Q: What does ML-HSEsol give for ReOsGaAl2Si [C2]?
A: The clamped-ion dielectric permittivity ε(∞) is 17.6.

Task: estimate the ML-HSE06 result for the calcium zinc oxide CaZnO<sub>2</sub> [P3<sub>1</sub>21].
Answer: clamped-ion dielectric permittivity ε(∞) 3.30